Surrogate-model predictions

At the surrogate HSE06 level, a complex of Be on the Hf site and an extra, interstitial O atom in monoclinic HfO2 (remark: shallow levels aren't counted) shows a position of the 0/-1 level above the VBM of 1.87 eV.
According to ML-HSE06, the nearest-neighbour pair of a single Ca atom replacing Al and Sn on the Al sublattice in α-Al2O3 (space group R-3c) (remark: shallow levels aren't counted) has a ε(0/-2) referenced to the valence band edge of 6.21 eV.
At the estimated HSE06 level, substitutional Mo on the Ga sublattice paired with Sr on the Ga site in wurtzite GaN (space group P63mc) (remark: shallow levels aren't counted) shows a +2/+1 charge-state transition energy above the VBM of 1.29 eV.
According to ML-estimated HSE06, Li on Al's site next to interstitial N in wurtzite AlN (remark: shallow levels aren't counted) has a transition level above valence band (+3/+2) of 0.12 eV.